All results below come from a machine-learned surrogate that estimates what the named method would give; none is a calculation or measurement. Some random noise has been added.

This section concerns an extra Cl atom between lattice sites directly beside an interstitial Cl atom in Si, whose pair binding energy (neutral charge states, negative if unbound) in ML-predicted HSE06 is -0.13 eV.
When the Cl_i defect at the interface of CaGe (CrB type) on Si(110) (remark: an idealized interface) is treated with ML-predicted r2SCAN, the segregation energy (energy change on moving the dopant from inside the semiconductor to its most stable interface site) is about -5.4 eV.
This section concerns HfSiO4 (I41/amd) containing C at an interstitial site and the Ru_i defect as nearest neighbours, whose neutral-pair binding energy (positive when the pair is more stable than its separate neutral parts) in ML-predicted HSE06 is about 4.6 eV.
What does ML-predicted r2SCAN give for the bulk-to-interface transfer energy (dopant energy at the best interface site minus that in the semiconductor) of the Nb5Si3/Ge(001) heterointerface hosting an interstitial Na atom (remark: an idealized interface)? -1.14 eV.
Q: What is the ML-predicted r2SCAN bulk-to-interface segregation energy for an interstitial Pd atom located at the Ge(001)/Y3Si5 (AlB2 type with ordered vacancies) boundary (remark: an idealized interface)? A: -3.3 eV.
Evaluating the complex binding energy (sum of the two neutral formation energies minus that of the neutral pair) for the nearest-neighbour configuration of Cu at an interstitial site and Sb occupying one O site in GeO2 (P42/mnm) with ML-predicted HSE06 gives about 0.96 eV.
We consider the product of B at an interstitial site falling into an empty N lattice site in bulk hexagonal BN (remark: all defects neutral), for which the ML-predicted HSE06 pairwise binding energy is 6.58 eV.
